compound  space group  system  theory  remark  formation energy with Fermi level in mid gap [eV]
LiSi6MoAs5S7  #19  point defect Mo_i, in the growth that favours it most  ML-r²SCAN with HSE06 band edges  further charges may be stable  3.35
Ba2Si  Pnma  interstitial H, in the growth that favours it most  ML-r²SCAN with HSE06 band edges  further charges may be stable  0.37
SrPbO3  Pnma  Cl on O's site, in the growth that favours it most  ML-r²SCAN with HSE06 band edges  further charges may be stable  1.38
SiO2  #154  point defect B_Si, in the growth that favours it most  ML-r²SCAN with HSE06 band edges  further charges may be stable  0.68